Surrogate-model predictions

P-6m2 MoP(10-10) on Ia-3 AgSbF6(100) by ML-r2SCAN+rVV10 (remark: this method failed a lab check: work of separation) → work of separation 0.91 J/m²
tetragonal AgGaSe2 (101)/stannite Cu2CdSnTe4 (001) interface by ML-r2SCAN+rVV10 → work of separation 0.38 J/m²
tetragonal Ta2B (101)/orthorhombic YGe3 (010) interface by ML-r2SCAN+rVV10 → work of separation 4.01 J/m²
Fd-3m HfW2(110) on Pnma YScO3(100) by ML-r2SCAN+rVV10 (remark: this method failed a lab check: work of separation) → work of separation 2.48 J/m²
tetragonal NbAs (101)/hexagonal AlN (10-10) interface by ML-r2SCAN+rVV10 (remark: this method failed a lab check: work of separation) → work of separation 1.58 J/m²
cubic FeRh (110)/orthorhombic Nb2B3 (111) interface by ML-r2SCAN+rVV10 → work of separation 3.87 J/m²
cubic SrTiO3 (100)/tetragonal InGaP2 (001) [zincblende (100)] interface by ML-r2SCAN+rVV10 → work of separation 1.41 J/m²
anti-ThCr2Si2-type Gd2BiO2 (001)/tetragonal TaO2 (110) interface by ML-r2SCAN+rVV10 → work of separation 2.53 J/m²
tetragonal W5Si3 (110)/orthorhombic Cu2GeTe3 (121) interface by ML-r2SCAN+rVV10 → work of separation 2.42 J/m²
F-43m ScNiBi(110) on P63mc BeO(11-20) by ML-r2SCAN+rVV10 → work of separation 0.53 J/m²
I4/mcm Cr5B3(101) on Pnma ZrGe(110) by ML-r2SCAN+rVV10 → work of separation 3.74 J/m²
monoclinic HfZrO4 (10-2) [ferroelectric hafnia (210)]/rhombohedral ZnTiO3 (10-14) interface by ML-r2SCAN+rVV10 → work of separation 1.41 J/m²
WC-type MoP (0001)/trigonal CaMg2Bi2 (0001) interface by ML-r2SCAN+rVV10 (remark: this method failed a lab check: work of separation) → work of separation 2.16 J/m²
orthorhombic Ir2Si (100)/hexagonal YGa2 (10-11) interface by ML-r2SCAN+rVV10 → work of separation 3.74 J/m²
C15 YNi2 (110)/orthorhombic V3B4 (001) interface by ML-r2SCAN+rVV10 → work of separation 4.38 J/m²
hexagonal Zr5Si3 (10-10)/L10 NbIr (100) interface by ML-r2SCAN+rVV10 → work of separation 5.17 J/m²